Estimates for ideal, clean interfaces

crystal; method; remark; result
TiSi2(111) (Fddd)/Ge2ON2(100) (Cmc2_1) interface; ML-predicted r2SCAN+rVV10; this method failed a lab check: work of separation; work of separation per unit area 2.4 J/m^2
Zr(0001) deposited on rutile-structured SiO2(110); ML-predicted r2SCAN+rVV10; this method failed a lab check: a work of adhesion's change between two substrates; interface separation energy 2.32 J/m^2
TiO2(112) (I4_1/amd)/YN(100) (Fm-3m) interface; ML-predicted r2SCAN+rVV10; -; work of separation per unit area 0.87 J/m^2
Ti2O3(0001) (R-3c)/TbZn(111) (Pm-3m) interface; ML-predicted r2SCAN+rVV10; -; work of separation per unit area 3.31 J/m^2
Pt2Si(112) (I4/mmm)/Bi2O2Se(112) (I4/mmm) interface; ML-predicted r2SCAN+rVV10; this method failed a lab check: work of separation; work of separation per unit area 1.09 J/m^2
NdHg(111) (Pm-3m)/Ti2InN(0001) (P6_3/mmc) interface; ML-predicted r2SCAN+rVV10; -; work of separation per unit area 2.89 J/m^2
I41md NbP(001) on Fm-3m NdSe(100); ML-predicted r2SCAN+rVV10; -; work of separation per unit area 2.3 J/m^2
I41md NbAs(001) on Fm-3m K2Se(110); ML-predicted r2SCAN+rVV10; this method failed a lab check: work of separation; work of separation per unit area 0.96 J/m^2